Estimates, from a fitted model

Columns: ML-estimated room-temperature thermal conductivity [W m⁻¹ K⁻¹]; ML-estimated linear expansion coefficient [10⁻⁶ K⁻¹]; ML-estimated enthalpy of formation [eV/atom]
Al$_{0.27}$Ga$_{0.73}$Sb [P6$_3$mc]: 9.7 6.1 -0.24
YbZn1.6Mg0.4Sb2: 1.52 15 -0.58
CsNa$_2$I$_3$: 0.67 46 -1.6
KB$_4$Fe$_3$O$_{10}$: 4.34 9 -2.3
Cd3Ge2Te6: 0.87 12 -0.31
CsGdW$_2$O$_8$: 2.52 12 -2.7
Rb$_2$SeI$_6$ [P2$_1$/c]: 0.443 43 -0.72
HoCuSb [F$\bar{4}$3m]: 8.0 13 -0.75
RbY(WO$_4$)$_2$: 2.81 10 -2.7
Os$_{0.67}$Ti$_{0.33}$CoP: 5.01 9 -0.62
Ba$_2$NbCoO$_6$: 2.80 9 -2.8
CsNa5Te3: 1.21 32 -1.1
HoMgO5P: 2.95 8 -3.4
Ru$_4$SnY$_4$: 8.4 10 -0.51
Yb$_{1.6}$Sc$_{0.4}$Si$_2$O$_7$: 3.90 4.5 -3.5
Zr$_{0.83}$FeRh$_{0.17}$Sb: 6.4 9 -0.62